TeS2 (P1) / ML-HSE06 / ε∞: 7.2
Hf₃SbAs₃ (P4̄) / ML-r2SCAN+rVV10 / predicted Eg: 0.0 eV
Sr2CaWN4 (Fddd), Ca migration by the interstitial mechanism, charge: 2, path: the easiest / ML-HSE06 on a learned potential's paths / barrier height for migration: 0.7 eV
Fr₃Na₆GaSiSb₄ (P1̄) / ML-r2SCAN+rVV10 / hole effective mass mp*: 1.9 m0
TiSn15H64 (P1), (-121) surface / ML-r2SCAN / specific surface energy: 0.0 J/m2
LaScO₃(100) [Pnma]/CrN(100) [Fm3̄m] heterojunction / ML-r2SCAN+rVV10 with HSE06 band edges / valence-band edge of LaScO₃ above that of CrN: -2.7 eV
Cr₃TiN₄ (P4̄m2) / ML-r2SCAN / plasma energy: 2.8 eV
FrAs₄O₆Cl (P6/mmm) / ML-r2SCAN / clamped-ion permittivity ε∞ computed with the r2SCAN functional: 3.6
ZrCr₂ in contact with Si(111), with Li segregated at the interface / ML-r2SCAN / interfacial energy per unit area (γ_int): -0.3 J/m2
Nd(SeO₄)(OH) (P2/m) / ML-r2SCAN / hole effective mass mp*: 5 m0
RbTa2O5F (I-4m2) / ML-HSE06 / predicted Eg: 5.0 eV
C7H8PN3O4 (Pmmn) / ML-r2SCAN+rVV10 / hole effective mass mp*: 4 m0